A fitted model's guesses for materials that may not exist (not simulated directly):

ML-DFT (r2SCAN) predicts that IrK3LiO4 (space group C2/c) has an energy separation to the next valence band of the same spin of 0.003 eV.
ML-r²SCAN+U gives CrO6SnSr2 (space group P21/c) an energy separation to the next valence band of the same spin of 0.004 eV.
ML-DFT (r2SCAN) gives Al2Ni2O5 (space group Pna21) an energy separation to the next valence band of the same spin of 0.001 eV.
ML-r²SCAN+U predicts that Mg5Ta2VFe2O14 (space group P1) has an energy separation to the next valence band of the same spin of 0.212 eV.
ML-r²SCAN+U predicts that BaIn4Ni6O14 (space group C2/c) has an energy separation to the next valence band of the same spin of 0.017 eV.
ML-r²SCAN+U gives AsO5Ru (space group I-4) an energy separation to the next valence band of the same spin of 0.037 eV.
ML-DFT (r2SCAN) gives AgCr4FeS8 (space group F-43m) an energy separation to the next valence band of the same spin of 0.005 eV.
ML-r²SCAN+U gives KMnF3 (space group Pm-3m) an energy separation to the next valence band of the same spin of 0.001 eV.
ML-DFT (r2SCAN) predicts that Sm3RuO7 (space group Amm2) has an energy separation to the next valence band of the same spin of 0.003 eV.
ML-r²SCAN+U+rVV10 gives K3CoBr5 (space group Pnma) an energy separation to the next valence band of the same spin of 0.000 eV.
ML-r²SCAN+U gives K2CoCl2F2 (space group C2/m) an energy separation to the next valence band of the same spin of 0.050 eV.
ML-DFT (r2SCAN) predicts that CuF5Ga (space group C2/c) has an energy separation to the next valence band of the same spin of 0.314 eV.
ML-r²SCAN+U predicts that MgCoGd4O8 (space group R3m) has an energy separation to the next valence band of the same spin of 0.017 eV.
ML-r²SCAN+U gives As4MnO12 (space group P21) an energy separation to the next valence band of the same spin of 0.002 eV.
ML-DFT (r2SCAN) gives I6MgRu (space group I213) an energy separation to the next valence band of the same spin of 0.052 eV.
ML-DFT (r2SCAN) gives Ba2FeIrO6 (space group P212121) an energy separation to the next valence band of the same spin of 0.000 eV.
ML-r²SCAN+U predicts that CuF7FeRa (space group C2) has an energy separation to the next valence band of the same spin of 0.019 eV.
ML-r²SCAN+U gives MoO12P4 (space group I4/mmm) an energy separation to the next valence band of the same spin of 0.005 eV.
ML-r²SCAN+U+rVV10 gives Br6CrCs2Rb (space group Cm) an energy separation to the next valence band of the same spin of 0.011 eV.
ML-DFT (r2SCAN) predicts that Cu3F8K (space group C2/m) has an energy separation to the next valence band of the same spin of 0.082 eV.
ML-r²SCAN+U predicts that CrF6Pd (space group R-3) has an energy separation to the next valence band of the same spin of 0.117 eV.
ML-r²SCAN+U gives barium nickel trioxide (space group P63/mmc) an energy separation to the next valence band of the same spin of 0.003 eV.
ML-r²SCAN+U gives AlFe7O32P8 (space group P1) an energy separation to the next valence band of the same spin of 0.040 eV.
ML-r²SCAN+U predicts that Al2FeInO6 (space group P21/c) has an energy separation to the next valence band of the same spin of 0.003 eV.
ML-r²SCAN+rVV10 predicts that Ba5O14SbV3 (space group Pc) has an energy separation to the next valence band of the same spin of 0.007 eV.
ML-r²SCAN+U predicts that GaVO3 (space group Cmcm) has an energy separation to the next valence band of the same spin of 0.012 eV.
ML-DFT (r2SCAN) gives Ca2CuO6Te (space group I4/mmm) an energy separation to the next valence band of the same spin of 0.423 eV.
ML-r²SCAN+U gives Cl2Cr3H6NiO6 (space group R-3m) an energy separation to the next valence band of the same spin of 0.004 eV.
ML-r²SCAN+rVV10 gives CeS4ScTl2 (space group P2/m) an energy separation to the next valence band of the same spin of 1.279 eV.
ML-r²SCAN+U predicts that BrCr2O4P (space group P21/c) has an energy separation to the next valence band of the same spin of 0.000 eV.
ML-DFT (r2SCAN) predicts that CuHfNaSe3 (space group Pnma) has an energy separation to the next valence band of the same spin of 0.039 eV.
ML-DFT (r2SCAN) predicts that CuF6Mg (space group P-31c) has an energy separation to the next valence band of the same spin of 0.010 eV.